Machine-learning estimates for possibly hypothetical materials

ML-r²SCAN predicts that tetragonal Co4IrGa5 in P4/mmm, tetragonal has an intraband plasma frequency of 3.94 eV.

ML-r²SCAN gives tetragonal Th2Rh2Hg in P4/mbm, tetragonal an intraband plasma frequency of 3.70 eV.